| compound | method | remark | hole barrier from GaAs into Al0.5625Ga0.4375As [eV] |
|---|---|---|---|
| gallium arsenide–Al0.5625Ga0.4375As heterointerface, strained to InP (001) | ML-HSE06 + spin-orbit coupling | this method failed a lab check | 0.32 |